Estimated by a model fitted to DFT

NiSi2(110) (Fm-3m) covered by RuO2(110) (P4_2/mnm)
functional: surrogate r²SCAN+rVV10
work of separation: 2.52 J m-2

Cu3Ge(001) (Pmmn) covered by Cu(100) (Fm-3m)
functional: surrogate r²SCAN+rVV10
work of separation: 2.94 J m-2

Ru(0001) on B-ended Ta2B(001) (CuAl2 structure)
functional: surrogate r²SCAN+rVV10
remark: this method has passed no lab check, and failed one on pairs that react
work of separation: 5.47 J m-2

MgH2(100) (P4_2/mnm) covered by Ru2B3(10-12) (P6_3/mmc)
functional: surrogate r²SCAN+rVV10
remark: this method failed a lab check: work of separation
work of separation: 2.57 J m-2

Cs(111) (Im-3m) covered by AlTi4N3(0001) (P6_3/mmc)
functional: surrogate r²SCAN+rVV10
work of separation: 0.98 J m-2

R-3m Ti8C5(01-15) on P63/mmc Hf2S(0001)
functional: surrogate r²SCAN+rVV10
work of separation: 3.51 J m-2

Fm-3m HoS(100) on F-43m ZnSe(110)
functional: surrogate r²SCAN+rVV10
remark: this method failed a lab check: work of separation
work of separation: 0.96 J m-2

Cmcm ZrSi(010) on Im-3m Ir3Ge7(100)
functional: surrogate r²SCAN+rVV10
work of separation: 2.3 J m-2

Pmc21 AlInN2(110) [wurtzite (10-10)] on P63/mmc WS2(0001)
functional: surrogate r²SCAN+rVV10
work of separation: 0.66 J m-2

Nb5Si3(110) (I4/mcm) covered by NiGe(001) (Pnma)
functional: surrogate r²SCAN+rVV10
work of separation: 3.63 J m-2

BaTiO3(010) (Amm2) covered by Se(10-10) (P3_121)
functional: surrogate r²SCAN+rVV10
work of separation: 0.34 J m-2

Pd4S(001) (P-42_1c) covered by Cu(100) (Fm-3m)
functional: surrogate r²SCAN+rVV10
work of separation: 3.66 J m-2

CsH(100) (Fm-3m) covered by Bi2Te3(0001) (R-3m)
functional: surrogate r²SCAN+rVV10
work of separation: 0.25 J m-2

ZnAl2S4(110) (Fd-3m) covered by Ni3Si(110) (Pm-3m)
functional: surrogate r²SCAN+rVV10
remark: this method failed a lab check: work of separation
work of separation: 2.1 J m-2

ScS(100) (Fm-3m) covered by NbIr(101) (P4/mmm)
functional: surrogate r²SCAN+rVV10
work of separation: 2.05 J m-2

GaP(100) (F-43m) covered by Zr2InN(0001) (P6_3/mmc)
functional: surrogate r²SCAN+rVV10
remark: this method failed a lab check: work of separation
work of separation: 3.15 J m-2

TaSe3(001) (P2_1/m) covered by ZrTe3(001) (P2_1/m)
functional: surrogate r²SCAN+rVV10
work of separation: 0.28 J m-2

ErAs(100) (Fm-3m) covered by Co2Al9(001) (P2_1/c)
functional: surrogate r²SCAN+rVV10
work of separation: 1.76 J m-2

BP(110) (F-43m) covered by Pt5Se4(001) (P2_1/c)
functional: surrogate r²SCAN+rVV10
remark: this method failed a lab check: work of separation
work of separation: 1.76 J m-2

ErMg(100) (Pm-3m) covered by Nb(100) (Im-3m)
functional: surrogate r²SCAN+rVV10
work of separation: 2.86 J m-2

RuO2(110) (P4_2/mnm) covered by CuTe(001) (Pmmn)
functional: surrogate r²SCAN+rVV10
work of separation: 0.47 J m-2

PdS2(001) (Pbca) covered by Co2FeAl(110) (Fm-3m)
functional: surrogate r²SCAN+rVV10
remark: this method failed a lab check: work of separation
work of separation: 1.61 J m-2

TbAs(100) (Fm-3m) covered by HfB2(11-20) (P6/mmm)
functional: surrogate r²SCAN+rVV10
work of separation: 2.04 J m-2

La(111)–Mo2C(101) interface
functional: surrogate r²SCAN+rVV10
remark: this method has passed no lab check, and failed one on pairs that react
work of separation: 3.22 J m-2

MgSe(100) (Fm-3m) covered by Ti5Al2C3(0001) (R-3m)
functional: surrogate r²SCAN+rVV10
remark: this method failed a lab check: work of separation
work of separation: 2.08 J m-2

I4/mmm MoSi2(001) on Fm-3m Rb2SnCl6(100)
functional: surrogate r²SCAN+rVV10
remark: this method failed a lab check: work of separation
work of separation: 0.34 J m-2

Nb3Si2(110) (P4/mbm) covered by ZrC(100) (Fm-3m)
functional: surrogate r²SCAN+rVV10
work of separation: 3.52 J m-2

ZnF2(100) (P4_2/mnm) covered by In(001) (I4/mmm)
functional: surrogate r²SCAN+rVV10
remark: this method failed a lab check: work of separation
work of separation: 0.4 J m-2

MnIr(101) (P4/mmm) covered by CoAl(100) (Pm-3m)
functional: surrogate r²SCAN+rVV10
work of separation: 5.32 J m-2

Cu(110) (Fm-3m) covered by TiN(100) (Fm-3m)
functional: surrogate r²SCAN+rVV10
work of separation: 1.77 J m-2

Fm-3m LiI(110) on F-43m BN(110)
functional: surrogate r²SCAN+rVV10
work of separation: 0.37 J m-2

Pt(001)–MoB(110) interface
functional: surrogate r²SCAN+rVV10
remark: this method has passed no lab check, and failed one on pairs that react
work of separation: 4.54 J m-2